These calculated values have been blurred a little, so none is exact

approximate HSE06 run on monoclinic HfO2, complex of indium on the hafnium site and lanthanum at a hafnium site (remark: the host may rearrange around In_Hf–La_Hf(+1); a lower state of In_Hf–La_Hf(+1) may be missing; the host may rearrange around In_Hf–La_Hf(0)) finished: E(+1/0) − E_VBM = 0.16 eV
approximate HSE06 run on α-quartz SiO2, Si vacancy adjacent to S substituting for O finished: transition level for +2/0 relative to the VBM = 3.71 eV